Estimated by a model fitted to DFT

compound	functional	remark	work of separation [J/m²]
Pm-3m CuAu3(100) on P21/c ZnAs2(100)	ML-r²SCAN+rVV10	this method failed a lab check: work of separation	1.6
interface between Ir(111) and β-NaFeO2-type MgSiN2(100)	ML-r²SCAN+rVV10	this method failed its lab check	2.5
cubic Pt(110) on top of orthorhombic In4Te3(010)	ML-r²SCAN+rVV10	this method failed a lab check: work of separation	1.9
cubic NbIr3(100) on top of cubic Nb3Sn(100)	ML-r²SCAN+rVV10	-	5.5
cubic Ag(100) on top of hexagonal ZrTe(11-20)	ML-r²SCAN+rVV10	-	1.4
hexagonal Ba4Ta2O9(0001) on top of cubic CsBr(110)	ML-r²SCAN+rVV10	-	0.6
hexagonal ThNi2(0001) on top of hexagonal Zn(0001)	ML-r²SCAN+rVV10	-	3.1
cubic TmIn3(100) on top of TiO2(100) [P42/mnm]	ML-r²SCAN+rVV10	this method failed a lab check: work of separation	1.5
hexagonal Hf(10-10) on top of orthorhombic Ag2GeS3(100)	ML-r²SCAN+rVV10	this method failed a lab check: work of separation	2.9
cubic NdZn(110) on top of cubic LaRh2(110)	ML-r²SCAN+rVV10	-	3.1
cubic Ti3AlN(110) on top of cubic YPt3(111)	ML-r²SCAN+rVV10	-	4.2
Pnma GdScO3(001) on Pnma Sb2S3(100)	ML-r²SCAN+rVV10	-	0.6
Pnma SrHfO3(010) on C2/c Li3TaO4(001)	ML-r²SCAN+rVV10	-	2.4
orthorhombic LaLuO3(001) on top of cubic Ag3PO4(110)	ML-r²SCAN+rVV10	-	1.5
cubic NdB6(111) on top of cubic MgO(100)	ML-r²SCAN+rVV10	this method failed a lab check: work of separation	0.7
I41md NbAs(103) on I4/mmm ZrH2(112)	ML-r²SCAN+rVV10	-	2.3
tetragonal BaTiO3(110) on top of tetragonal CuGaSe2(101)	ML-r²SCAN+rVV10	-	0.7
tetragonal Ga2AsP(112) [zincblende (110)] on top of orthorhombic ZnAs(010)	ML-r²SCAN+rVV10	-	1.2
orthorhombic LaAsTe(100) on top of hexagonal GaN(10-10)	ML-r²SCAN+rVV10	-	1.1
cubic Fe4N(110) on top of hexagonal Mo2GaC(0001)	ML-r²SCAN+rVV10	-	4.9
interface between Tl(0001) and Al-terminated 211 MAX-type Ta2AlC(0001)	ML-r²SCAN+rVV10	this method has passed no lab check, and failed one on pairs that react	1.5
orthorhombic Cu2CdSiSe4(010) on top of trigonal Nd2O3(0001)	ML-r²SCAN+rVV10	-	0.7
cubic Cr(110) on top of cubic ScAs(100)	ML-r²SCAN+rVV10	-	2.5
I4/m Ti5Se4(100) on Fm-3m Ni(110)	ML-r²SCAN+rVV10	-	2.9
P4/mmm TiAl(001) on R-3 NaBiO3(0001)	ML-r²SCAN+rVV10	this method failed a lab check: work of separation	8
cubic Nb(100) on top of cubic TmTl(110)	ML-r²SCAN+rVV10	-	2.7
C2/m TaSb2(10-1) on P63/mmc Cd(10-10)	ML-r²SCAN+rVV10	-	1
orthorhombic Cu3Al(001) on top of cubic NiSi2(111)	ML-r²SCAN+rVV10	-	2.5
rhombohedral SrCN2(01-12) on top of tetragonal ZnGeAs2(110)	ML-r²SCAN+rVV10	-	0.8
P63/mmc Ti(10-11) on Fm-3m Al(100)	ML-r²SCAN+rVV10	-	4
monoclinic MoTe2(001) on top of tetragonal Pr2O2Te(103)	ML-r²SCAN+rVV10	this method failed a lab check: work of separation	0.4
hexagonal Co(0001) on top of tetragonal SrTiN2(001)	ML-r²SCAN+rVV10	this method failed a lab check: work of separation	1.1